formula  theory  remark  unrelaxed work of separation [J/m²]
Ru3Bi on amorphous ZrO2 with 7 O/nm² between them  ML-DFT (r2SCAN)  a learned potential made the glass  1.9
hafnium oxide covered by crystalline hafnium nitride  ML-DFT (r2SCAN)  a learned potential made the glass  2.8
hafnium oxide covered by Tc3Fe  ML-DFT (r2SCAN)  a learned potential made the glass  2.6
silica covered by Al3Sb  ML-DFT (r2SCAN)  a learned potential made the glass  0.5
hafnium oxide covered by Os3Pd  ML-DFT (r2SCAN)  a learned potential made the glass  1.7
crystalline WZrN2 on amorphous SiO2  ML-DFT (r2SCAN)  a learned potential made the glass  0.8
hafnium silicate covered by crystalline MoReN2  ML-DFT (r2SCAN)  a learned potential made the glass  1.2
hafnium oxide covered by crystalline Au3V  ML-DFT (r2SCAN)  a learned potential made the glass  1.6
zirconia covered by crystalline NiRu, with 7 O/nm² at the interface  ML-DFT (r2SCAN)  a learned potential made the glass  2.0
hafnium oxide covered by crystalline PtRe  ML-DFT (r2SCAN)  a learned potential made the glass  2.1
silica covered by W3Cu  ML-DFT (r2SCAN)  a learned potential made the glass  1.3
hafnium oxide covered by crystalline Pt3W  ML-DFT (r2SCAN)  a learned potential made the glass  2.4
silica covered by Bi3Ba  ML-DFT (r2SCAN)  a learned potential made the glass  0.9
zirconia covered by crystalline Au3Os  ML-DFT (r2SCAN)  a learned potential made the glass  1.0
alumina covered by crystalline Mo3YN4, with 4.5 O/nm² at the interface  ML-DFT (r2SCAN)  a learned potential made the glass  3.5
zirconia covered by Ni3Ir, with 2 O/nm² at the interface  ML-DFT (r2SCAN)  a learned potential made the glass  2.4